Output of a DFT surrogate for known or invented materials (not simulated directly).

With ML-DD-RSH-CAM, we obtain for an oxygen self-interstitial in X1-Gd$_2$SiO$_5$ (remark: further charges may be stable) a (0/+) level relative to the valence band maximum of 1.98 eV.